Estimates, from a fitted model

Columns: ML-estimated ΔH_f [eV atom⁻¹]; ML-estimated atomic volume Ω [Å^3]; ML-estimated Young modulus [GPa]
GdCo3.9Ni1.1 -0.18, 13.96, 152
CrAl3 -0.16, 14.57, 172
Si4Ni15 -0.39, 10.77, 220
K2O3 -1.09, 17.85, 32.1
TiSiS -1.13, 14.83, 243
Ag2TeI6 -0.20, 36.8, 19.3
Co2LiSi -0.38, 10.48, 289
P21/c InF4 -2.29, 13.39, 58
ScAs0.02P0.98 -1.69, 18.86, 165
SiBMo (Cmcm, #63) -0.45, 11.25, 430
Hf0.57Ti0.43PbO3 -2.63, 13.54, 121
CsN2 -0.20, 25.5, 16.9
Na7Ga3O8 -1.98, 13.54, 78
Nb3S4 -1.23, 18.96, 133
CaAu2Cl8 -0.97, 27.1, 16.0
Sm6Bi3Au9SO30 -1.65, 14.75, 98
ScClO -3.34, 17.89, 71
Nb3BN6 -0.92, 10.57, 277
Dy2Se3 -2.10, 25.4, 83
Cu0.6Mg0.024In0.216Sn0.16 -0.07, 15.96, 105
Er2W3O12 -2.75, 14.29, 90
PdPbF4 -1.99, 15.70, 46.6
CaGa6 -0.27, 20.0, 67
NbMg2 0.02, 20.0, 103
Sr3ReH12Se3O20 -1.48, 11.79, 39.2
Cs4SrHf2FeF17 -3.54, 17.84, 44.5
Re0.04Rh0.96 0.01, 13.81, 367
Mn2Al -0.20, 12.41, 244
ZnHfN2 -1.20, 12.16, 237
Sr3N2 -0.70, 22.8, 69
Ba7Sc6Ga2O19 -3.38, 15.19, 152
CoCsGdS3 -1.57, 26.7, 43.6